{"compound": "MgTeO4", "space_group": "No. 62", "system": "vacancy on the oxygen sublattice", "method": "ML-r2SCAN with HSE06 band edges", "remark": "further charges may be stable", "transition level above valence band (+1/0) [eV]": 1.5}
{"compound": "SnNb2O6", "space_group": "C2/c", "system": "Sb on Sn's site", "method": "ML-DD-RSH-CAM", "remark": "further charges may be stable", "transition level above valence band (+1/0) [eV]": 2.3}
{"compound": "NdPSe4", "space_group": "No. 141", "system": "selenium interstitial", "method": "ML-HSE06", "remark": "further charges may be stable; 4f levels left out", "transition level above valence band (+1/0) [eV]": 0.6}
{"compound": "Al2In5P7", "space_group": "No. 82", "system": "vacancy on the phosphorus sublattice", "method": "ML-HSE06", "remark": "further charges may be stable", "transition level above valence band (+1/0) [eV]": 1.2}
{"compound": "NdMnAsO", "space_group": "No. 129", "system": "barium-on-neodymium substitution", "method": "ML-r2SCAN+rVV10 with HSE06 band edges", "remark": "further charges may be stable; 4f levels left out", "transition level above valence band (+1/0) [eV]": 0.0}
{"compound": "ZnTe", "system": "iodine-on-tellurium substitution", "method": "ML-HSE06", "remark": "further charges may be stable", "transition level above valence band (+1/0) [eV]": 2.3}
{"compound": "LiSnP", "space_group": "P63mc", "system": "P vacancy", "method": "ML-DD-RSH-CAM", "remark": "further charges may be stable", "transition level above valence band (+1/0) [eV]": 0.4}
{"compound": "ZnSe", "space_group": "No. 156", "system": "selenium-on-zinc antisite", "method": "ML-HSE06", "remark": "further charges may be stable", "transition level above valence band (+1/0) [eV]": 0.6}
{"compound": "Cs3ZnH5", "space_group": "No. 140", "system": "ruthenium-on-zinc substitution", "method": "ML-r2SCAN with HSE06 band edges", "remark": "further charges may be stable", "transition level above valence band (+1/0) [eV]": 1.6}
{"compound": "BaSn2O5", "space_group": "Pnma", "system": "O vacancy", "method": "ML-DD-RSH-CAM", "remark": "further charges may be stable", "transition level above valence band (+1/0) [eV]": 3.8}
{"compound": "Cs2C2O4", "space_group": "P21/c", "system": "N on O's site", "method": "ML-r2SCAN with HSE06 band edges", "remark": "further charges may be stable", "transition level above valence band (+1/0) [eV]": 2.5}
{"compound": "ErTlAs3S5", "space_group": "No. 8", "system": "chlorine-on-sulfur substitution", "method": "ML-r2SCAN+rVV10 with HSE06 band edges", "remark": "further charges may be stable; 4f levels left out", "transition level above valence band (+1/0) [eV]": 1.1}